PdTi2ScN (Cm) / ML-r²SCAN / ωp 2.50 eV
SnInKP2 (R3m) / ML-r²SCAN / static dielectric constant ε0 12.8
C12H20Cl2N2O2Pd (P21) / ML-r2SCAN+rVV10 / modulus of rigidity (G) 5.4 GPa
C2/c Lu2SiO5(10-1) on I41/amd TiO2(101) / ML-r2SCAN+rVV10 (remark: this method failed a lab check) / interfacial work of separation 1.21 J/m²
In0.6875Ga0.3125As0.625Sb0.375/In0.75Al0.25As0.75Sb0.25, coherently strained to (001)-oriented Zn0.75Cd0.25Te / ML-HSE06 + SOC (remark: this method failed a lab check) / electron barrier from the first layer into the second layer 0.18 eV
LaIn2As4 (C2/m), (100) surface / ML-r²SCAN / E_vac − EF 4.45 eV
In2Te (Immm) / ML-rev-vdW-DF2 / formation energy -0.16 eV per atom
MoY2Nd2La3N9 (P-1) / ML-HSE06 / electronic contribution to the dielectric constant 7.90
SrMnSc2O6 (R-3), (10-14) facet, from the bulk band edges / ML-r2SCAN+U / valence band maximum below the vacuum level 6.51 eV
Ca2Y4Hf2MgSe13 (P6322) / ML-HSE06 / electronic contribution to the dielectric constant 6.35
Ga2MgGeP4 (I-4), temperature: 300 / ML-r²SCAN / directionally averaged lattice thermal conductivity κl at room temperature for a monoisotopic composition (Peierls–Boltzmann equation, r2SCAN) 34 W m⁻¹ K⁻¹
Ca5Si7 (P-62m), (10-10) facet / ML-PBEsol / specific surface energy 0.85 J/m²
NiCuAsS2 (Cmc21) / ML-HSE06 / predicted band-gap energy 0.00 eV
La2ScAlS6 (P21/c) / ML-HSE06 / electronic contribution to the dielectric constant 6.69
Cu2MgSiTeSe3 (Cm), Al on Si's site / ML-r2SCAN with HSE06 band edges (remark: further charges may be stable) / (-/0) CTL above the VBM 0.07 eV
InAl2Sb3 (Cc) / ML-r2SCAN+rVV10 / directionally averaged lattice thermal conductivity κl at room temperature for a monoisotopic composition (Peierls–Boltzmann equation, r2SCAN) 16.1 W m⁻¹ K⁻¹
amorphous SiO2/HfO2 with an oxide layer of 50% La and 50% Nd / ML-r²SCAN (remark: a learned potential made the glass; this method failed a lab check; the HfO2 is largely crystalline) / threshold voltage shift ΔVth -0.621 V
ZnSeTe (12.5% Te)/InGaP (25% In), coherently strained to (110)-oriented GaAs0.625P0.375 / ML-HSE06 + SOC (remark: this method failed a lab check) / hole barrier from the first layer into the second layer -0.10 eV
niobium dioxide (NbO2) (P21/c), (011) facet / ML-r²SCAN / E_vac − EF 3.82 eV
amorphous Sn49Zn23Ni15In13 oxide / ML-r2SCAN+rVV10 (remark: a learned potential made the glass) / mass per unit volume 6.41 g/cm^3
O solute in Ag at 600 K / ML-r²SCAN / grain-boundary segregation free energy ΔG_seg -0.36 eV
non-crystalline Nb2O5-Y2O3-TiO2 (molar ratio 63.4:15.2:21.4) / ML-r²SCAN (remark: a learned potential made the glass) / zero-frequency dielectric constant 23.3
AuCuLa2 (Pmn21) / ML-r²SCAN / bulk modulus B 60 GPa
InNb3O9 (P21) / ML-r2SCAN+rVV10 / bulk modulus B 101 GPa
ZnPb3O4 (P-43n) / ML-r²SCAN / predicted band-gap energy 2.19 eV
titanium(IV) carbonate (Ti(CO3)2) (I-42d) / ML-r2SCAN+rVV10 (remark: without LO-TO splitting) / highest phonon wavenumber at q = 0 (without LO–TO splitting) 1645 cm-1
RaAlF5 (P212121) / ML-r²SCAN / hole effective mass mh* 14.9 m_0
AlGaSrS4 (P4/nbm), substitutional arsenic on the sulfur site / ML-r2SCAN with HSE06 band edges (remark: further charges may be stable) / (-/0) CTL above the VBM 1.86 eV
Ni2In/3C-SiC(110) contact / ML-r2SCAN with HSE06 band edges (remark: this method failed a lab check) / Schottky barrier height for electrons 0.67 eV
HgCuSe2 (I-42d) / ML-PBEsol / room-temperature resistivity 54 uOhm cm
rhombohedral Sb(0001) deposited on trigonal BaMg2P2(0001), fit 2 / ML-r2SCAN+rVV10 with HSE06 band edges (remark: this method failed a lab check) / Schottky barrier height for electrons 1.14 eV
amorphous Sn62Ga27W11 oxide / ML-r2SCAN+rVV10 (remark: a learned potential made the glass) / mass per unit volume 6.34 g/cm^3